Estimates for ideal, clean interfaces

| Crystal | Theory | Remark | Work of separation per unit area [J m-2] |
|---|---|---|---|
| La2BiO2(103)/CaMg2Sb2(0001) interface | estimated r2SCAN+rVV10 | this method failed a lab check: work of separation | 0.97 |
| HfC(100)/Nb3Se4(10-10) interface | estimated r2SCAN+rVV10 | - | 1.56 |